Learned estimates of DFT results (not first-principles results).

Within ML-r²SCAN, monoclinic La$_{6}$N$_{2}$Se$_{3}$S in C2/m is found to have a bulk modulus K of 85 GPa.
triclinic SnIn$_{2}$O$_{5}$ in P1 was studied in ML-HSE06, where its optical dielectric constant equals 4.06.
Within ML-PBEsol, tetragonal ZnPd$_{4}$Fe(312) in P4/mmm is found to have an E$_{vac}$ − E$_{F}$ of 4.77 eV.
Within ML-r²SCAN with HSE06's shift, amorphous Sb<sub>14</sub>Si<sub>50</sub>Te<sub>36</sub> (remark: a learned potential made the glass; this method failed a lab check) is found to have a predicted Tauc gap of 0.83 eV.
Within ML-HSE06 with spin–orbit coupling, the In$_{0.8125}$Al$_{0.0625}$Ga$_{0.125}$As/InAlSb (In content 43.75%) heterojunction, (001) orientation, at the in-plane lattice constant of InP$_{0.5625}$Sb$_{0.4375}$ (remark: this method failed a lab check) is found to have a CBM of In$_{0.4375}$Al$_{0.5625}$Sb relative to In$_{0.8125}$Al$_{0.0625}$Ga$_{0.125}$As of 1.32 eV.
Within ML-RPBE, tetragonal In$_{2}$Cs$_{3}$Br$_{7}$(101) in I4/mmm is found to have a DFT-RPBE adsorption energy E$_{ads}$ of O of 1.53 eV.
Within ML-r²SCAN, amorphous SiO$_{2}$/HfO$_{2}$ with a mixed-oxide dipole layer (75% Yb, 25% Ta) (remark: a learned potential made the glass; this method failed a lab check; the HfO2 is largely crystalline) is found to have a ΔV$_{T}$ of -0.171 V.
Sb8Se9S3 in P-1 was studied in ML-r²SCAN and r²SCAN+rVV10, where its optical dielectric constant equals 13.4.